Properties predicted by machine learning for possibly hypothetical materials (not simulated directly)

We ran ML-r²SCAN+rVV10 on the P$\bar{3}$m1 Sb$_2$Te(0001)/Pnma calcium titanate (001) interface, fit 2 (remark: this method failed a lab check) and found that its interfacial work of separation is 0.31 J/m².
When Cu$_3$Au(111) deposited on gallium phosphate (01$\bar{1}$2) is calculated with ML-r²SCAN+rVV10 with HSE06 band edges, the φ$_{Bn}$ is 2.58 eV.
When SrGeV$_2$O$_8$ in C2/c, monoclinic is calculated with ML-r²SCANh, the high-frequency dielectric constant ε$_∞$ is 3.48.
When Ba$_3$InP$_3$ in Cmce, orthorhombic is calculated with ML-r²SCAN and r²SCAN+rVV10, the static dielectric constant ε$_0$ is 20.1.
We ran ML-r²SCAN+U on TcF$_3$ in Cmmm, orthorhombic and found that its predicted VBM–CBM gap is 0.50 eV.
We ran ML-r²SCAN on TmY15O24 in C2 and found that its bulk modulus K is 152 GPa.
When the R$\bar{3}$c aluminum fluoride (10$\bar{1}$4)/P6/mmm NbAu$_2$(10$\bar{1}$1) interface is calculated with ML-r²SCAN+rVV10 (remark: this method failed a lab check), the interfacial work of separation is 1.04 J/m².
We ran an ML model of a calculation of effective masses (r²SCAN on HSE06's structure, without spin-orbit coupling) on Ba$_2$ThSiO$_6$ in P3, trigonal and found that its mean hole effective mass m$_h$* is 3.8 mₑ.
We ran ML-r²SCAN+rVV10 on the P6$_3$/mmc tungsten diselenide (0001)/P4$_2$/nmc zinc phosphide (001) interface (remark: this method failed a lab check) and found that its interfacial work of separation is 0.38 J/m².
When Sr$_2$Al$_2$Ge$_3$ in C2/m, monoclinic is calculated with ML-r²SCAN, the ΔH$_f$ is -0.48 eV/atom.
When HgScPSe in R3m, rhombohedral is calculated with ML-r²SCAN, the Tr(κ$_L$)/3 of the isotopically pure material at room temperature (BTE, r2SCAN functional) is 2.08 W/mK.
We ran ML-r²SCAN on LaCuZn$_2$ in Cmcm, orthorhombic and found that its G is 26.1 GPa.
We ran ML-HSE on HfNiAsO in P4/nmm, tetragonal and found that its predicted VBM–CBM gap is 0.00 eV.
We ran ML-r²SCAN on Cs$_2$TeO$_4$ in Pnma, orthorhombic and found that its hole effective mass is 12.5 mₑ.
We ran ML-r²SCAN on In$_3$Ga$_4$Co$_6$Pt$_6$ in R$\bar{3}$m, rhombohedral and found that its ΔH$_f$ is -0.30 eV/atom.
When a (0001)-oriented surface of Ba$_5$(PS$_4$)$_3$F in P6$_3$/m, hexagonal (from the bulk band edges) is calculated with ML-HSE, the ionisation energy is 5.59 eV.
We ran ML-r²SCANh on CaGe$_4$S$_9$ in C2, monoclinic (remark: without LO-TO splitting) and found that its highest-frequency Γ mode without LO–TO splitting is 446 cm-1.
We ran ML-r²SCAN+rVV10 on melt-quenched amorphous (HfO$_2$)$_{0.786}$(Ta$_2$O$_5$)$_{0.156}$(TiO$_2$)$_{0.058}$ (remark: a learned potential made the glass) and found that its formation energy per atom is -3.51 eV/atom.
When a (10$\bar{3}$)-oriented surface of LaY$_3$Mo$_4$O$_{14}$ in P$\bar{1}$, triclinic is calculated with ML-RPBE, the DFT (RPBE) adsorption energy for Cl* is -1.74 eV.
We ran ML-r²SCAN+rVV10 on a (11$\bar{2}$0)-oriented surface of Cd$_5$Te$_4$S in R3m, rhombohedral and found that its ionisation energy is 5.64 eV.
We ran ML-HSE on MgTi$_3$Ni$_2$Ag$_6$Te$_{12}$ in P2$_1$2$_1$2$_1$, orthorhombic and found that its predicted VBM–CBM gap is 0.90 eV.
We ran ML-r²SCAN on TiVRhAl in P3m1, trigonal and found that its high-frequency dielectric constant ε$_∞$ is 26.1.
We ran ML-r²SCAN with HSE06 band edges on vanadium at the platinum position in Na$_2$PtSe$_2$ in Cmc2$_1$, orthorhombic (remark: further charges may be stable) and found that its trap level E$_t$ − E$_v$ (0/1+) is 0.66 eV.
We ran ML-r²SCAN with hybrid band edges on amorphous Hf0.7La0.3O2.15 on GaAs (remark: a learned potential made the glass; this method failed a lab check) and found that its conduction band offset E$_c$(Hf$_{0.7}$La$_{0.3}$O$_{2.15}$) − E$_c$(GaAs) is 2.11 eV.
We ran ML-r²SCAN+rVV10 with HSE06 band edges on C2/m arsenic telluride (100) with an I4$_1$/amd yttrium disilicide (001) overlayer (remark: this method failed a lab check) and found that its φ$_{Bn}$ is 0.23 eV.
We ran ML-r²SCAN+D3 on melt-quenched amorphous As$_{24}$Sb$_6$Te$_{70}$ (remark: a learned potential made the glass) and found that its formation energy per atom is 0.11 eV/atom.
When β-Al$_{1.5}$Ga$_{0.5}$O$_3$/β-In$_{0.25}$Ga$_{1.75}$O$_3$, (010) orientation, at the in-plane lattice constant of β-Al$_{0.25}$Ga$_{1.75}$O$_3$ is calculated with an ML model of a dielectric-dependent hybrid with spin–orbit coupling (remark: this method failed a lab check), the valence band offset E$_v$(β-Al$_{1.5}$Ga$_{0.5}$O$_3$) − E$_v$(β-In$_{0.25}$Ga$_{1.75}$O$_3$) is -0.10 eV.
When the palladium(111)/1L-ZrSe$_3$ contact is calculated with ML-r²SCAN+rVV10 with HSE06 band edges (remark: this method failed a lab check), the φ$_{Bn}$ is 0.36 eV.
We ran ML-r²SCAN with HSE06 band edges on the SiGe(001)–Zr$_3$Ir interface (remark: this method failed a lab check) and found that its φ$_{Bn}$ is 0.41 eV.
When a (110)-oriented surface of Cs$_3$La$_2$BiSe$_6$ in C2/m, monoclinic is calculated with ML-r²SCAN+rVV10, the surface formation energy is 0.47 J/m².
When lithium aluminum selenide (LiAlSe2) in R-3m is calculated with ML-r²SCAN, the average linear thermal expansion coefficient at room temperature is 23.0 ×10⁻⁶ K⁻¹.
When SnGeSe$_2$ in P2$_1$/c, monoclinic is calculated with ML-HSE, the predicted VBM–CBM gap is 1.25 eV.